Machine-learning estimates, not calculations

With ML-estimated DFT (r2SCAN), we obtain for Ag migration by the interstitial mechanism in HfO2 [P21/c] (monoclinic, charge 0) a migration barrier of 2.13 eV.
Calculations on Zn migration by the vacancy mechanism in SiC [P63mc] (4H, on Si's site, paired with a vacancy of Si, charge 0) with surrogate DFT (r2SCAN) yield a migration barrier of 5.02 eV.